(1 1 1)-oriented cubic In3FeO6 surface [#206] / ML-DFT-r2SCAN / IP: 5.81 eV
TcC3O3Cl [I-43m], (100) surface / ML-DFT-r2SCAN / IP: 7.05 eV
Si3N4 [R-3m], (0001) surface / ML-DFT-r2SCAN / IP: 7.02 eV
NiC2O4 [P21/c], (100) surface / ML-r²SCAN+U+rVV10 / IP: 7.86 eV
(2 0 -1)-oriented triclinic ordered Cs0.125Na0.875BaRu2O6 surface [#1] / ML-DFT-r2SCAN / IP: 3.69 eV
(1 0 0)-oriented tetragonal Sn2CdBeP4 surface [#82] / ML-DFT-r2SCAN / IP: 5.25 eV
(1 0 0)-oriented triclinic C13H22O4 surface [#2] / ML-DFT-r2SCAN / IP: 5.25 eV
Li3CuMgPN4 [P21/m], (110) surface / ML-DFT-r2SCAN / IP: 3.20 eV